Within ML-r2SCAN, Nd$_6$ZrFe$_{42}$P$_{25}$ [P4/mmm] is found to have a shear modulus of 76 GPa.
Within ML-HSE06, a F atom occupying an O lattice site in Pb$_3$O$_2$(SO$_4$) [Cmcm] (remark: further charges may be stable) is found to have a transition level above valence band (+1/0) of 3.27 eV.
The (10-10) surface of CaTa2O6 [P-31m] (from the bulk band edges) was studied in ML-r2SCAN, where its ionization potential equals 7.45 eV.
In0.125Al0.5625Ga0.3125N/In0.125Al0.5Ga0.375N on Cd0.25Zn0.75O(0001) was studied in ML-HSE06 + spin-orbit coupling (remark: this method failed a lab check), where its hole barrier from the first layer into the second equals -0.05 eV.
SrCaGeTiO6 [F-43m] was studied in ML-HSE06, where its estimated band gap equals 4.57 eV.
Rb$_3$VCl$_6$ [C2/c] was studied in ML-r²SCAN+U+rVV10, where its mean electron effective mass equals 26.4 electron masses.
A (11$\bar{2}$0)-oriented surface of FePd$_3$Sb$_8$ [R$\bar{3}$] was studied in ML-r²SCAN+rVV10, where its work function equals 4.66 eV.
Within ML-HSE06, Nb$_2$WSe$_6$ [C2/m] is found to have an estimated band gap of 0.00 eV.
Within ML-r2SCAN, Be and Cs on each other's sites in Cs2BeO2 [C2/m] (charge: 0) is found to have an energy to exchange two nearby atoms of 3.49 eV.
Within ML-r²SCANh, InAlSiS$_4$ [I222] (remark: without LO-TO splitting) is found to have a highest zone-center phonon frequency of 580 cm⁻¹.
Within ML-r²SCAN+U, Mn$_2$Ge$_2$O$_7$ [C2/m] is found to have a shear modulus of 52 GPa.
Within ML-r2SCAN, AlSiP3 [Pnma] is found to have a hole mass of 0.49 m_e.
Within ML-r2SCAN, CuGaFe glass (atomic ratio Cu:Ga:Fe = 81:10:9) (remark: a learned potential made the glass; the modulus is about 15% above a fully relaxed glass's) is found to have a Young's modulus of 91 GPa.
Within an ML model of a dielectric-dependent hybrid + spin-orbit coupling, the Ba$_{0.5}$Ca$_{0.5}$Hf$_{0.25}$Ti$_{0.75}$O$_3$/Ba$_{0.5}$Pb$_{0.5}$TiO$_3$ heterojunction grown on NaTaO$_3$(001) (remark: this method failed a lab check) is found to have an electron barrier from the first layer into the second of -0.09 eV.
Within ML-r2SCAN, AuZn on BeTe(001) is found to have an interface energy of 0.61 J/m².
Within ML-r²SCAN+U, Gd$_3$MoO$_7$ [P2$_1$2$_1$2$_1$] is found to have a shear modulus of 66 GPa.